# A fitted model's guesses for known or invented materials (not calculations)

We ran ML-DFT (r2SCAN) on Al as a dilute alloying solute in Ag in Fm-3m, no. 225 and found that its heat of solution from its element is -0.16 eV.
We ran ML-DFT (r2SCAN) on ZnRhCu2Zr4 in R-3m, no. 166 and found that its estimated band gap is 0.00 eV.